# Output of a DFT surrogate for possibly hypothetical materials (not calculations)

ML-r²SCAN gives Cu on AlGaSb2(110) an interfacial energy of 0.85 J/m². ML-r²SCAN gives Sc2Ni3 on In2AsP(001) an interfacial energy of -0.56 J/m². ML-r²SCAN predicts that ScAg/ZnTe(001) has an interfacial energy of -0.47 J/m². ML-r²SCAN predicts that VRh3/AlP(110) has an interfacial energy of 0.27 J/m². ML-r²SCAN predicts that TaV2/Ga2AsP(001) has an interfacial energy of 0.09 J/m². ML-r²SCAN gives HfN on CdZnTe2(001) an interfacial energy of 0.87 J/m². ML-r²SCAN predicts that Y2In/BeTe(001) has an interfacial energy of -0.87 J/m². ML-r²SCAN gives YIr2/InAlAs2(110) an interfacial energy of 0.48 J/m². ML-r²SCAN predicts that ZrIr3 on H-terminated diamond(110) has an interfacial energy of 1.36 J/m². ML-r²SCAN predicts that Fe3Si on BeTe(110) has an interfacial energy of 2.29 J/m². ML-r²SCAN gives VB2 on AlGaAs2(001) an interfacial energy of 1.88 J/m². ML-r²SCAN predicts that Zr3Ir/CdTe(110) has an interfacial energy of 0.09 J/m². ML-r²SCAN predicts that Ni3Sn4/AlGaAs2(001) has an interfacial energy of 0.94 J/m². ML-r²SCAN predicts that RuB2/ZnO(10-10) has an interfacial energy of 1.33 J/m². ML-r²SCAN predicts that LaRu2 on ZnSe(110) has an interfacial energy of -1.67 J/m². ML-r²SCAN gives VP/BeTe(110) an interfacial energy of 1.62 J/m².